Estimates from a network trained on simulations for known or invented materials.

[ML-DFT-HSE06] rhombohedral RbAcSe2 in R-3m: predicted SOC-corrected band gap = 3.13 eV
[ML-r2SCAN+rVV10] orthorhombic KSrI2Br in Cmcm: predicted SOC-corrected band gap = 4.00 eV
[ML-DFT-r2SCAN] NiRh6Ir in I-43m: predicted SOC-corrected band gap = 0.00 eV
[ML-DFT-r2SCAN] cubic ScMgNiGa in F-43m: predicted SOC-corrected band gap = 0.01 eV
[ML-GW (G0W0@r2SCAN)] rhombohedral BaY4HBrO6 in R3: predicted SOC-corrected band gap = 5.83 eV
[ML-DFT-r2SCAN] BaLi3Ce2Hf2Te11 in P2/m: predicted SOC-corrected band gap = 0.00 eV
[ML-DFT-r2SCAN] CoRh5Zn2 in I4/mmm: predicted SOC-corrected band gap = 0.00 eV
[ML-DFT-r2SCAN] monoclinic Be4UN4 in C2/m: predicted SOC-corrected band gap = 0.27 eV